Formula; Space group; Method; Result
Ni3Sb on ZnO(0001); -; ML-r²SCAN; specific interface energy γ_i 1.09 J/m^2
Sc₂H₂F₃Cl; P3m1, no. 156; ML-HSE06; estimated VBM–CBM gap 4.88 eV